Estimated by a model fitted to DFT

{"compound": "wurtzite ZnO", "space_group": "P6_3mc, No. 186", "system": "interstitial copper (Cu_{i}) diffusion, doubly positive", "method": "surrogate r²SCAN", "migration barrier [eV]": 0.5}